Estimates, from a fitted model

# ML-estimated band-gap energy [eV]; ML-estimated thermal conductivity [W/(m K)]; ML-estimated enthalpy of formation from the elements [eV/atom]; ML-estimated compression modulus [GPa]; ML-estimated volume per atom [Å³]
Rb2Cu2Sb2Se5 = 1.3 0.61 -0.59 22.5 28.2
Fm-3m Ba0.95Sr0.05SnO0.08F4 = 4.7 0.9 -3.23 31.0 17.44
NaGa0.22In0.78Se2 = 2.6 0.9 -0.97 30.3 25.3
Zn0.86Cd0.14Se = 2.5 4.1 -0.84 62 23.5
Bi4SnSe7 = 0.40 0.73 -0.34 44.2 28.2
Co0.33Cu0.67O = 1.3 5.9 -0.94 100 10.03
BiNbS4 = 1.1 1.3 -0.69 40.4 22.6
Cs3Nb2AsS10.89Se0.11 = 2.0 0.73 -0.95 17.2 28.2
K1.8Na0.2SrTa2O7 = 3.8 1.9 -3.00 105 14.30
MnFeSe = 1.1 3.8 -0.42 53 16.47
Ba2PN3 = 2.9 2.8 -1.15 84 17.05
Ga2Ag2Bi2S3F8 = 2.5 0.75 -1.78 49.6 15.98
Y0.25Te2Sb0.75Ag = 0.35 0.44 -0.35 46.7 28.4
YVS2O8 = 2.8 2.5 -2.26 51 12.51
Nd2.88Sm0.12IrO7 (#14) = 0.63 2.4 -2.87 149 13.71
Cu2.07Mg1.06Ge0.86Sn0.1Se3.8S0.2 = 1.6 1.7 -0.60 62 22.5